Approximate values from a learned model.

ML-r2SCAN+rVV10 run on amorphous Mg90Zn10 oxide (remark: a learned potential made the glass) finished: formation energy = -2.67 eV/atom